Estimates from a network trained on simulations for known or invented materials (not calculations):

| Formula | Space group | System | Method | Remark | Result |
|---|---|---|---|---|---|
| Fe₄₂B₃₆Ta₁₄C₈ glass | - | - | ML-DFT (r2SCAN) | a learned potential made the glass | formation energy E_f -0.03 eV per atom |
| single-layer MoTe₂ supported on CoSi₂(111) | - | - | ML-r2SCAN+rVV10 with HSE06 band edges | this method failed a lab check | n-type barrier height 1.08 eV |
| Mn2SiO6 | P-1 | (1-10) surface | ML-DFT (r2SCAN) | - | IP 7.70 eV |
| YbB₁₂ | Fm3̄m | - | ML-DFT (r2SCAN) | - | plasma frequency 3.12 eV |
| Zr | P6₃/mmc | single gallium impurity atom | ML-DFT (r2SCAN) | - | solution energy relative to the elemental solute -0.88 eV |
| CaMoO₂ | R3̄m | - | ML-DFT (r2SCAN) | - | predicted bandgap energy 0.10 eV |
| aluminum in platinum at 900 K | - | - | ML-DFT (r2SCAN) | - | free energy of grain boundary segregation 0.01 eV |
| K6AuI4Br6Cl | I-4 | - | ML-r2SCAN+rVV10 | - | E_form -1.30 eV per atom |
| amorphous Se38Al34Sr28 oxide | - | - | ML-DFT (r2SCAN) | a learned potential made the glass | energy of formation -2.52 eV per atom |
| Ca₅Ga₂As(213) surface | I4/mcm | - | ML-DFT (r2SCAN) | - | E_surf 0.72 J m-2 |
| NiCu(110) surface | Pm3̄m | - | ML-RPBE | - | ΔE_S (RPBE) -1.68 eV |
| Ca2V2O7 | C2/m | - | ML-hybrid DFT (HSE06) | - | high-frequency dielectric constant 3.37 |
| amorphous Ti0.6Sm0.4O1.8 on GaN | - | - | ML-r2SCAN with hybrid band edges | a learned potential made the glass; this method failed a lab check; 4f levels left out | conduction-band edge of Ti₀.₆Sm₀.₄O₁.₈ above that of GaN 0.99 eV |
| Y2ZnMnO6 | P21/c | - | ML-hybrid DFT (HSE06) | - | high-frequency dielectric constant 4.95 |
| CsSc₉Rh₈Pt₄Sb₅Te₂ | Pmmm | - | ML-DFT (r2SCAN) | - | shear modulus 36.0 GPa |
| NaSbO₃/SrHf₀.₂₅Ti₀.₇₅O₃ heterojunction, strained to NaSbO₃ (001) | - | - | an ML model of a dielectric-dependent hybrid + SOC | this method failed a lab check | conduction-band edge of SrHf₀.₂₅Ti₀.₇₅O₃ above that of NaSbO₃ 1.01 eV |